Read every value below as a machine-learned estimate of what the stated method would give, not as a calculation or measurement. Some random noise has been added.

Estimated pairing energy (isolated neutral defects minus neutral pair, positive if bound) for Sc2O3 containing one F atom in an interstitial position and the C interstitial as nearest neighbours (surrogate HSE06): 2.5 eV.
Going by surrogate HSE06, the pair dissociation energy (energy needed to split the neutral pair into isolated neutral defects) for the nearest-neighbour configuration of the N interstitial and the Se-on-N substitution in BN (F-43m) should be about 3.0 eV.
For the binding energy (cost of moving the two defects far apart, all species neutral) of bixbyite In2O3 containing the Mn_i defect and interstitial Cr as nearest neighbours, surrogate HSE06 yields 2.0 eV.
The neutral-state binding energy that surrogate HSE06 assigns to O at a site normally held by Se directly beside an extra Sc atom on the monolayer in monolayer WSe2 is about 1.5 eV.
The surrogate HSE06 defect binding energy (pair and separate parts all uncharged, positive means bound) for a complex of substitutional Cd on the B site and substitutional In on the B site at nearest-neighbour separation in bulk hexagonal BN is about 1.16 eV.
Evaluating the neutral binding energy (referenced to the two isolated neutral defects, positive if pairing is favoured) for a single N vacancy and the Cl_O substitutional defect in adjacent positions in the Si2N2O lattice with surrogate HSE06 gives 3.6 eV.
The predicted pair binding energy for 3C-SiC containing the Ni_i defect and one Zn atom in an interstitial position as nearest neighbours (remark: all defects neutral), using surrogate HSE06, is about 1.74 eV.
The predicted defect binding energy (pair and separate parts all uncharged, positive means bound) for the Ni interstitial and one Ni atom in an interstitial position in adjacent positions in the zinc-blende InP lattice, using surrogate HSE06, is 0.91 eV.
In the case of N occupying one C site with a single Co interstitial as its nearest neighbour in 4H-SiC, the binding energy (cost of moving the two defects far apart, all species neutral) from surrogate HSE06 is 1.3 eV.
For a pair of adjacent defects in wurtzite BeO comprising the Co_i defect and one Na atom in place of a host Be atom, surrogate HSE06 gives the binding energy (drop in energy from two distant neutral defects to one neutral pair) as 7.86 eV.
For a vacancy on the In sublattice in InP (F-43m) after capturing the Ta_i defect (remark: all defects neutral), the surrogate HSE06 binding energy is 4.4 eV.
